Machine-learning estimates, not calculations

Within ML-r2SCAN+rVV10, cubic HoTl(110)/cubic Fe4N(100) is found to have a work of separation (WoS) of 3.1 J m-2.
Within ML-r2SCAN+rVV10, orthorhombic Co2Si(100)/orthorhombic PdSi(011) is found to have a work of separation (WoS) of 4 J m-2.
Within ML-r2SCAN+rVV10, SiC(110) (F-43m)/tetragonal HgCdTe2(112) [zincblende (110)] is found to have a work of separation (WoS) of 1.1 J m-2.
Within ML-r2SCAN+rVV10, cubic YMg(100)/tetragonal BaHCl(001) (remark: this method failed a lab check: work of separation) is found to have a work of separation (WoS) of 0.5 J m-2.
Within ML-r2SCAN+rVV10, CuAu(101) on SrF2(111) (fluorite structure) (remark: this method failed a lab check: a work of adhesion's change between two substrates) is found to have an interfacial cleavage energy of 0.5 J m-2.
Within ML-r2SCAN+rVV10, cubic Ti3AlC(100)/tetragonal Ta2B(001) is found to have a work of separation (WoS) of 4.9 J m-2.
Within ML-r2SCAN+rVV10, orthorhombic PtO2(100)/orthorhombic Sr2PdO3(001) is found to have a work of separation (WoS) of 1.2 J m-2.
tetragonal CuGaSe2(110)/cubic BeTe(110) was studied in ML-r2SCAN+rVV10, where its work of separation (WoS) equals 1.2 J m-2.
a film of Sr(001) on CaO(001) was studied in ML-r2SCAN+rVV10 (remark: this method failed a lab check: a work of adhesion's change between two substrates), where its interfacial cleavage energy equals 0.3 J m-2.
Within ML-r2SCAN+rVV10, I4/mmm Sr4As2O(001) on C2/c GdNbO4(110) is found to have a work of separation (WoS) of 1.4 J m-2.
Within ML-r2SCAN+rVV10, Pbcn MgNb2O6(100) on P2/c YTaO4(001) is found to have a work of separation (WoS) of 1.2 J m-2.
hexagonal Zr5Si3(0001)/hexagonal Ni3N(0001) was studied in ML-r2SCAN+rVV10, where its work of separation (WoS) equals 4.5 J m-2.
Within ML-r2SCAN+rVV10, cubic Th(111)/hexagonal NbN(10-12) is found to have a work of separation (WoS) of 4 J m-2.
monoclinic SrGa4O7(110)/rhombohedral Al4C3(0001) was studied in ML-r2SCAN+rVV10, where its work of separation (WoS) equals 1.5 J m-2.
C2/m TaTe2(20-1) on I4/mmm NbPd3(101) was studied in ML-r2SCAN+rVV10, where its work of separation (WoS) equals 2.1 J m-2.
Within ML-r2SCAN+rVV10, tetragonal Gd2BiO2(001)/cubic CdSe(100) (remark: this method failed a lab check: work of separation) is found to have a work of separation (WoS) of 1.9 J m-2.
Within ML-r2SCAN+rVV10, trigonal PtSe2(0001)/tetragonal CuMnAs(100) is found to have a work of separation (WoS) of 1.1 J m-2.
orthorhombic RuB2(110)/rhombohedral InSe(0001) was studied in ML-r2SCAN+rVV10 (remark: this method failed a lab check: work of separation), where its work of separation (WoS) equals 0.5 J m-2.
a film of CuAu(101) on Sr-terminated SrZrO3(010) was studied in ML-r2SCAN+rVV10 (remark: this method failed a lab check: a work of adhesion's change between two substrates), where its interfacial cleavage energy equals 0.9 J m-2.
Within ML-r2SCAN+rVV10, cubic ZrW2(111)/hexagonal ZnO(10-10) (remark: this method failed a lab check: work of separation) is found to have a work of separation (WoS) of 2.9 J m-2.
Within ML-r2SCAN+rVV10, monoclinic LaNbO4(22-1)/orthorhombic Sr2PdO3(001) is found to have a work of separation (WoS) of 1.1 J m-2.
Within ML-r2SCAN+rVV10, I4/mcm Zr2Ni(110) on P6/mmm FeSn(10-10) is found to have a work of separation (WoS) of 3.5 J m-2.
a film of Ir(001) on V-terminated V3Si(111) was studied in ML-r2SCAN+rVV10 (remark: this method has passed no lab check, and failed one on pairs that react), where its interfacial cleavage energy equals 6.1 J m-2.
orthorhombic Cu3Al(021)/tetragonal Nb4O5(101) was studied in ML-r2SCAN+rVV10, where its work of separation (WoS) equals 1.9 J m-2.